Compound  Symmetry  Case  Theory  Remark  Result
Sr2IrTaO6  P63/mmc  neutral missing O atom (VO), O-rich  ML-r²SCAN  -  formation energy 4.3 eV
Cd0.75Mg0.25S/In0.75Ga0.25As0.5P0.5 interface, pseudomorphic on GaAs0.375Sb0.625(110)  -  -  ML-HSE06 + SOC  this method failed a lab check  electron barrier from the first layer into the second -0.2 eV